Estimated by a model fitted to DFT

Q: What does surrogate HSE06 hybrid DFT give for Bi on Si's site next to interstitial Mn in diamond cubic Si in Fd-3m?
A: The binding energy of the complex for Fermi energy at the valence band edge (energy released on pairing) is -0.57 eV.

Task: estimate the estimated HSE06 hybrid DFT result for Nb at the W position complexed with a Li interstitial defect (Nb_W–Li_i) in tungstenite (tungsten disulfide) in P63/mmc.
Answer: binding energy of the complex for (Nb_W–Li_i)⁰ from Nb_W⁻¹ + Li_i⁺¹ (energy released on pairing) 0.46 eV

Q: What does estimated HSE06 hybrid DFT give for Cd at the La position complexed with Ti at the Al position (Cd_La–Ti_Al) in rhombohedral LAO in R-3c?
A: The binding energy of the complex for (Cd_La–Ti_Al)⁻¹ from Cd_La⁻¹ + Ti_Al⁰ (energy released on pairing) is 0.19 eV.

Task: estimate the ML-predicted HSE06 hybrid DFT result for F at the O position complexed with Mo at the Ti position (F_O–Mo_Ti) in anatase (titanium dioxide).
Answer: binding energy of the complex for (F_O–Mo_Ti)⁺¹ from F_O⁺¹ + Mo_Ti⁰ (energy released on pairing) -0.05 eV

Task: estimate the estimated HSE06 hybrid DFT result for Na at the Hf position complexed with a Mn interstitial defect (Na_Hf–Mn_i) in ordered Hf0.5Zr0.5O2 in Pc (an ordered alloy).
Answer: binding energy of the complex for (Na_Hf–Mn_i)⁺² from Na_Hf⁻¹ + Mn_i⁺³ (energy released on pairing) 3.19 eV

Q: What does surrogate HSE06 hybrid DFT give for Ca at the Zr position complexed with Hf at the Zr position (Ca_Zr–Hf_Zr) in monoclinic zirconium dioxide?
A: The binding energy of the complex for (Ca_Zr–Hf_Zr)⁻² from Ca_Zr⁻² + Hf_Zr⁰ (energy released on pairing) is 0.02 eV.

Q: What does ML-HSE06 hybrid DFT give for As at the Ga position complexed with Mo at the Ga position (As_Ga–Mo_Ga) in β-gallium(III) oxide in C2/m?
A: The binding energy of the complex for (As_Ga–Mo_Ga)⁺¹ from As_Ga⁰ + Mo_Ga⁺¹ (energy released on pairing) is 0.16 eV.

Task: estimate the ML-predicted HSE06 hybrid DFT result for In at the Mo position complexed with Nb at the Mo position (In_Mo–Nb_Mo) in 2H-molybdenum disulphide in P63/mmc.
Answer: binding energy of the complex for (In_Mo–Nb_Mo)⁻³ from In_Mo⁻² + Nb_Mo⁻¹ (energy released on pairing) -0.89 eV

Q: What does estimated HSE06 hybrid DFT give for a Cu interstitial defect complexed with a vanadium interstitial defect in monoclinic hafnia in P21/c?
A: The binding energy of the complex for (Cu_i–vanadium_i)⁺³ from Cu_i⁺¹ + vanadium_i⁺² (energy released on pairing) is -0.08 eV.

Task: estimate the ML-HSE06 hybrid DFT result for Na at the Sn position complexed with a Fe interstitial defect (Na_Sn–Fe_i) in romarchite (tin monoxide).
Answer: binding energy of the complex for (Na_Sn–Fe_i)⁺¹ from Na_Sn⁻¹ + Fe_i⁺² (energy released on pairing) 0.9 eV

Q: What does estimated HSE06 hybrid DFT give for B on C's site next to interstitial Cu in C in Fd-3m?
A: The binding energy of the complex for (B_C–Cu_i)⁻¹ from B_C⁻¹ + Cu_i⁰ (energy released on pairing) is 0.32 eV.

Q: What does ML-estimated HSE06 hybrid DFT give for Cl at the O position complexed with La at the Si position (Cl_O–La_Si) in hafnium silicate in I41/amd?
A: The binding energy of the complex for Fermi energy at the conduction band edge (energy released on pairing) is 0.45 eV.

Task: estimate the ML-estimated HSE06 hybrid DFT result for C on La's site next to S on O's site in hexagonal La2O3 in P-3m1.
Answer: binding energy of the complex for neutral defects (energy released on pairing) 1.93 eV

Task: estimate the surrogate HSE06 hybrid DFT result for B on the N site complexed with a Cu interstitial defect (B_N–Cu_i) in h-boron nitride in P63/mmc.
Answer: binding energy of the complex for neutral defects (energy released on pairing) 3.92 eV

Task: estimate the ML-predicted HSE06 hybrid DFT result for Al at the Si position complexed with N at the C position (Al_Si–N_C) in 4H-silicon carbide.
Answer: binding energy of the complex for (Al_Si–N_C)⁰ from Al_Si⁻¹ + N_C⁺¹ (energy released on pairing) 0.96 eV

Q: What does surrogate HSE06 hybrid DFT give for As at the O position complexed with Sc at the In position (As_O–Sc_In) in bixbyite indium(III) oxide?
A: The binding energy of the complex for (As_O–Sc_In)⁰ from As_O⁰ + Sc_In⁰ (energy released on pairing) is 0.17 eV.

Task: estimate the estimated HSE06 hybrid DFT result for Ag at the Y position complexed with Ti at the Y position (Ag_Y–Ti_Y) in bixbyite yttria.
Answer: binding energy of the complex for (Ag_Y–Ti_Y)⁻³ from Ag_Y⁻² + Ti_Y⁻¹ (energy released on pairing) -0.18 eV

Q: What does ML-predicted HSE06 hybrid DFT give for Cd at the Si position complexed with Si on the N site (Cd_Si–Si_N) in β-silicon nitride in P63/m?
A: The binding energy of the complex for neutral defects (energy released on pairing) is 6.06 eV.

Q: What does estimated HSE06 hybrid DFT give for Na on Mg's site next to interstitial Fe in MgO in Fm-3m?
A: The binding energy of the complex for (Na_Mg–Fe_i)⁻¹ from Na_Mg⁻¹ + Fe_i⁰ (energy released on pairing) is 0.21 eV.

Q: What does surrogate HSE06 hybrid DFT give for a substitutional C atom complexed with a Na interstitial defect (C_Ge–Na_i) in diamond-cubic germanium in Fd-3m?
A: The binding energy of the complex for (C_Ge–Na_i)⁺¹ from C_Ge⁰ + Na_i⁺¹ (energy released on pairing) is -0.13 eV.

Task: estimate the surrogate HSE06 hybrid DFT result for Al at the Zn position complexed with Fe at the Zn position (Al_Zn–Fe_Zn) in wurtzite zinc oxide.
Answer: binding energy of the complex for neutral defects (energy released on pairing) 0.04 eV

Q: What does ML-HSE06 hybrid DFT give for Ti at the Ga position complexed with Zn at the Ga position (Ti_Ga–Zn_Ga) in wurtzite gallium nitride?
A: The binding energy of the complex for neutral defects (energy released on pairing) is 3.14 eV.

Q: What does estimated HSE06 hybrid DFT give for Se at the P position complexed with Zn at the Ga position (Se_P–Zn_Ga) in cubic gallium phosphide?
A: The binding energy of the complex for (Se_P–Zn_Ga)⁰ from Se_P⁺¹ + Zn_Ga⁻¹ (energy released on pairing) is 0.59 eV.

Task: estimate the ML-HSE06 hybrid DFT result for Ga at the Si position complexed with a H interstitial defect (Ga_Si–H_i) in alpha-quartz silica in P3221.
Answer: binding energy of the complex for Fermi energy at the valence band edge (energy released on pairing) 0.51 eV

Q: What does ML-HSE06 hybrid DFT give for Ti on In's site next to a vacancy of P in zinc-blende InP in F-43m?
A: The binding energy of the complex for (Ti_In–V_P)⁺¹ from Ti_In⁰ + V_P⁺¹ (energy released on pairing) is 0.38 eV.

Task: estimate the estimated HSE06 hybrid DFT result for Ta on B's site next to Zr on B's site in cubic BAs in F-43m.
Answer: binding energy of the complex for (Ta_B–Zr_B)⁺³ from Ta_B⁺² + Zr_B⁺¹ (energy released on pairing) -0.55 eV

Task: estimate the ML-predicted HSE06 hybrid DFT result for a Ge vacancy complexed with a Ni interstitial defect (V_Ge–Ni_i) in zincblende Si0.5Ge0.5 (an ordered alloy).
Answer: binding energy of the complex for Fermi energy at mid-gap (energy released on pairing) 1.72 eV

Q: What does surrogate HSE06 hybrid DFT give for Mn at the Al position complexed with S at the N position (Mn_Al–S_N) in wurtzite aluminum nitride?
A: The binding energy of the complex for (Mn_Al–S_N)⁺² from Mn_Al⁺¹ + S_N⁺¹ (energy released on pairing) is -0.17 eV.

Task: estimate the surrogate HSE06 hybrid DFT result for F at the O position complexed with P at the O position (F_O–P_O) in alpha-aluminum oxide.
Answer: binding energy of the complex for (F_O–P_O)⁺¹ from F_O⁺¹ + P_O⁰ (energy released on pairing) 0.33 eV

Q: What does surrogate HSE06 hybrid DFT give for Be at the Al position complexed with a Cu interstitial defect (Be_Al–Cu_i) in zincblende aluminum arsenide in F-43m?
A: The binding energy of the complex for Fermi energy at the valence band edge (energy released on pairing) is 0.67 eV.

Q: What does estimated HSE06 hybrid DFT give for Cu at the W position complexed with Hf at the W position (Cu_W–Hf_W) in 2H-tungsten diselenide?
A: The binding energy of the complex for Fermi energy at the conduction band edge (energy released on pairing) is -1.11 eV.

Task: estimate the surrogate HSE06 hybrid DFT result for Ca at the Ga position complexed with Hf at the In position (Ca_Ga–Hf_In) in CuAu-I ordered In0.5Ga0.5As in P-4m2 (an ordered alloy).
Answer: binding energy of the complex for neutral defects (energy released on pairing) 0.94 eV